{"formula": "InCd3As", "sg": "Pm-3m, #221", "xc": "ML-r2SCAN", "incompressibility [GPa]": 49}
{"formula": "Ca6AsP2I3", "sg": "Cmmm, #65", "xc": "ML-r2SCAN", "incompressibility [GPa]": 35}